{"compound": "(0 2 1) KRb₃I₄F₁₂ surface", "space_group": "P2₁/c", "system": "from the bulk band edges", "method": "ML-r²SCAN+rVV10", "VBM depth below vacuum [eV]": 6.21}
{"compound": "(0001) H₂SrMg(PO₄)₂ surface", "space_group": "P3̄", "system": "from the bulk band edges", "method": "ML-r2SCAN meta-GGA", "VBM depth below vacuum [eV]": 6.53}
{"compound": "(1 0 1̄) Wadsley–Roth titanium niobium oxide surface", "system": "from the bulk band edges", "method": "ML-HSE06 hybrid DFT", "VBM depth below vacuum [eV]": 8.09}
{"compound": "(1 0 1̄) Ag₂CdGeTe₂Se₂ surface", "space_group": "C2", "system": "from the bulk band edges", "method": "ML-HSE06 hybrid DFT", "VBM depth below vacuum [eV]": 5.65}
{"compound": "(101̄0) AuCoSe₂ surface", "space_group": "R3̄m", "system": "from the bulk band edges", "method": "ML-r2SCAN meta-GGA", "VBM depth below vacuum [eV]": 5.30}
{"compound": "CoSc2SnO6", "space_group": "R3", "system": "(3-1-24) surface, from the bulk band edges", "method": "ML-r²SCAN+U", "VBM depth below vacuum [eV]": 6.18}
{"compound": "(213̄1) GaScO₃ surface", "space_group": "P6/m", "system": "from the bulk band edges", "method": "ML-r2SCAN meta-GGA", "VBM depth below vacuum [eV]": 7.19}
{"compound": "AgGaSeS", "space_group": "Cc", "system": "(010) surface, from the bulk band edges", "method": "ML-HSE06 hybrid DFT", "VBM depth below vacuum [eV]": 6.23}
{"compound": "(0 0 1) NdZnB₅O₁₀ surface", "space_group": "P2₁/c", "system": "from the bulk band edges", "method": "ML-r2SCAN meta-GGA", "remark": "4f levels left out", "VBM depth below vacuum [eV]": 7.47}
{"compound": "Ba6TeS5", "space_group": "C2/m", "system": "(001) surface, from the bulk band edges", "method": "ML-r2SCAN meta-GGA", "VBM depth below vacuum [eV]": 4.41}
{"compound": "(1 1 0) Ca₃As₄ surface", "space_group": "Fdd2", "system": "from the bulk band edges", "method": "ML-HSE06 hybrid DFT", "VBM depth below vacuum [eV]": 4.29}
{"compound": "(2 0 1) Cs₃Pu₂NpTe₆ surface", "space_group": "P4/mmm", "system": "from the bulk band edges", "method": "ML-HSE06 hybrid DFT", "VBM depth below vacuum [eV]": 4.08}